Machine-learning estimates, not calculations

[ML-estimated HSE06] HfZrO4 in Pc, one K atom in place of a host Zr atom with La substituting for Hf as its nearest neighbour, an ordered alloy (remark: shallow levels aren't counted): ε(+1/0) − E_V = 0.65 eV
[surrogate HSE06] zinc-blende GaAs, Cu on Ga's site next to Ge on Ga's site: binding energy (positive if they attract) (Cu_Ga(-1) + Ge_Ga(+1) → Cu_Ga–Ge_Ga(0)) = 0.35 eV
[ML-HSE06] alpha-quartz SiO2 in P3221, Br occupying one O site paired with the K_i defect at nearest-neighbour distance: E_B (neutral) = 3.78 eV
[surrogate HSE06] bixbyite Y2O3, extra, interstitial F atom paired with interstitial N (remark: shallow levels aren't counted): ε(-1/-2) above the valence band maximum = 2.97 eV
[ML-estimated HSE06] C in Fd-3m, interstitial F atom and the P_C substitutional defect on neighbouring sites: fixed-charge binding energy for P_C(+1) + F_i(-1) → P_C–F_i(0) = 0.97 eV
[ML-HSE06] theta-Al2O3 in C2/m, Ca_Al-Sc_Al complex: energy gain upon Ca_Al(0) + Sc_Al(0) → Ca_Al–Sc_Al(0) = 0.12 eV
[ML-estimated HSE06] zinc-blende GaP in F-43m, V_P defect as a nearest neighbour of a single P vacancy: binding energy of the complex formed via v_P(-1) + v_P(+1) → v_P–v_P(0) = 1.14 eV
[ML-HSE06] In0.5Ga0.5As, with In and Ga in alternate (001) planes (the real alloy is mostly random), Cr(i), q = +3: migration energy = 1.07 eV
[ML-predicted HSE06] α-Ge, fluorine in place of one germanium atom next to gallium at a germanium site (remark: shallow levels aren't counted): location of ε(+1/0) above the valence band edge = 0.39 eV
[ML-predicted r²SCAN] fluorite-type CaF₂ in Fm3̄m, migration of the vanadium interstitial, 2+ charge state: migration barrier = 2.37 eV
[estimated HSE06] monoclinic Ga2O3, one P atom in place of a host Ga atom and Na substituting for Ga side by side: defect-pair binding energy for Na_Ga(-2) + P_Ga(+2) → Na_Ga–P_Ga(0) = 1.96 eV
[estimated r2SCAN] ZnO, Cu_Zn-V_Zn pair in the -3 charge state, wurtzite: migration barrier = 1.11 eV
[estimated HSE06] monoclinic HfO2 in P21/c, one Na atom in an interstitial position in the first coordination shell of interstitial F (remark: shallow levels aren't counted): ε(+1/0) above the valence band maximum = 1.06 eV
[ML-HSE06] wurtzite AlN, As replacing an Al atom paired with a Be atom at an interstitial site (remark: shallow levels aren't counted): E(0/-2) − E_VBM = 5.03 eV
[ML-HSE06] SiGe, ordered as zinc blende (the real alloy is random), first-neighbour pair formed by the B-on-Si substitution and Mg on the Si sublattice: complex binding energy for total charge -1 = 0.19 eV
[ML-HSE06] h-BN, first-neighbour pair formed by Al substituting for B and La at a site normally held by B: neutral binding energy = 0.44 eV
[surrogate r2SCAN] ZnTe in F-43m, interstitial phosphorus diffusion, zinc-blende, charge -1: migration barrier = 0.67 eV
[ML-estimated r2SCAN] ZrSiO4, interstitial La, q = +3, zircon-type: migration enthalpy = 1.59 eV
[estimated HSE06] bulk 2H-MoS2, one Si atom in place of a host Mo atom directly beside one P atom in place of a host S atom: binding energy (positive if they attract) (between neutral defects) = 0.63 eV
[ML-estimated HSE06] wurtzite GaN in P63mc, nearest-neighbour configuration of Hf on the Ga sublattice and the Ge-on-Ga substitution (remark: shallow levels aren't counted): +2/0 level, VBM-referenced = 3.19 eV
[estimated HSE06] bixbyite Sc2O3, nearest-neighbour pair of Hf on the Sc sublattice and the C-on-O substitution (remark: shallow levels aren't counted): (+1/0) level measured from the valence band maximum = 2.9 eV
[estimated r2SCAN] zinc-blende CdTe, Ge on Cd moving with a neighbouring V_Cd, q = 0: migration energy = 1.73 eV
[surrogate HSE06] rutile SnO2, 1NN complex of the P_Sn substitutional defect with substitutional La on the Sn site (remark: shallow levels aren't counted): depth of the +1/0 level below the CBM = 2.15 eV
[ML-predicted HSE06] rhombohedral LaAlO3, nickel on the lanthanum site next to rhenium in place of one lanthanum atom: energy gain upon Ni_La(-1) + Re_La(+3) → Ni_La–Re_La(+2) = 0.82 eV